Neural-network predictions for real and hypothetical materials

## strontium manganese oxide (SrMn2O3) [Cmc2_1]
ML-r2SCAN+U shifted to the HSE06 gap results
predicted onset above band gap: 0.402 eV

## YNb3As6O24 [R3]
ML-r2SCAN shifted to the HSE06 gap results
predicted onset above band gap: 0.057 eV

## C10H9ClN2La [P-1]
ML-r2SCAN+rVV10 shifted to the HSE06 gap results
predicted onset above band gap: 0.069 eV

## Ge8H8Cl2As4Zn [Ccce]
ML-r2SCAN+rVV10 shifted to the HSE06 gap results
predicted onset above band gap: 0.239 eV

## SrSb3Mn3CrO12 [R3]
ML-r2SCAN+U shifted to the HSE06 gap results
predicted onset above band gap: 0.186 eV

## Gd2BaTeO7 [P2_1/c]
ML-r2SCAN shifted to the HSE06 gap results
predicted onset above band gap: 0.380 eV

## intermetallic Cs3RbNa2Bi2 [P3m1]
ML-r2SCAN+rVV10 shifted to the HSE06 gap results
predicted onset above band gap: 0.332 eV

## Rh2CoNaRaBaF14 [P-3c1]
ML-r2SCAN+U shifted to the HSE06 gap results
predicted onset above band gap: 0.001 eV

## Mn2Rb2SiS4 [C2/m]
ML-r2SCAN shifted to the HSE06 gap results
predicted onset above band gap: 0.111 eV

## C16H9NO2Se [P-1]
ML-r2SCAN+rVV10 shifted to the HSE06 gap results
predicted onset above band gap: 0.061 eV

## Ti3Fe3Li4O12Cl [P-43n]
ML-r2SCAN shifted to the HSE06 gap results
predicted onset above band gap: 0.078 eV

## TlAl3(BO3)4 [R32]
ML-r2SCAN shifted to the HSE06 gap results
predicted onset above band gap: 0.295 eV

## cesium protactinium chloride (CsPaCl6) [F-43m]
ML-r2SCAN+rVV10 shifted to the HSE06 gap results
predicted onset above band gap: 0.175 eV

## ordered CdTe0.5S0.5 [R3m]
ML-r2SCAN+rVV10 shifted to the HSE06 gap results
predicted onset above band gap: 0.225 eV

## C14H19Br2O2 [Cc]
ML-r2SCAN+rVV10 shifted to the HSE06 gap results
predicted onset above band gap: 0.037 eV

## LaEuCN2Br2 [Cm]
ML-r2SCAN shifted to the HSE06 gap results
predicted onset above band gap: 0.033 eV